Estimates, from a fitted model

For each compound: ML-estimated heat of formation [eV/atom]; ML-estimated bulk modulus B [GPa]; ML-estimated thermal conductivity [W/(m K)]
Rb<sub>2</sub>ZnF<sub>4</sub> (rubidium tetrafluorozincate): -2.91 43 1.8
Zr<sub>0.53</sub>Ti<sub>0.47</sub>S<sub>2</sub>: -1.60 41 4.3
CsMo<sub>2</sub>O<sub>6</sub>: -2.10 31 2.0
Ga11Cr4 (P-1): -0.11 100 10
MgH<sub>4</sub>Te<sub>2</sub>Cl<sub>2</sub>: -0.63 14 1.4
In<sub>4</sub>Zn<sub>5</sub>: -0.02 58 52
BaSbS<sub>2</sub>F: -1.90 28 1.1
Ag2FeSnSe4: -0.31 48 0.72
CuBiBrO2: -1.04 49 1.7
Ce0.76La0.24O1.885 (Fm-3m): -3.79 180 6.4
Cs<sub>2</sub>LiErCl<sub>6</sub>: -2.50 23 0.73
Tl6Ni3Au12S10: -0.19 38 0.55
Ga<sub>1.7</sub>As<sub>0.3</sub>Se<sub>0.015</sub>: -0.11 56 11
CsTlSiF<sub>6</sub>: -3.05 21 0.77
AsC<sub>2</sub>: 0.57 34 39
Si<sub>2</sub>Te<sub>3</sub>Mo<sub>3</sub>O<sub>22</sub>: -1.77 48 3.6
Tb<sub>5</sub>Cd<sub>3</sub>: -0.33 51 10
K<sub>3</sub>TiCl<sub>6</sub>: -2.14 17 0.9
CuP: -0.13 100 18
Mg6Ru2C3O16: -2.22 120 4.0
FeI<sub>3</sub> (iron(III) iodide): -0.30 13 1.1
La<sub>3</sub>V: 0.04 32 4.2
MnSi<sub>2</sub> (manganese disilicide): -0.28 150 10
Y<sub>2</sub>AlTlAs<sub>2</sub>Se<sub>10</sub>: -0.91 33 0.54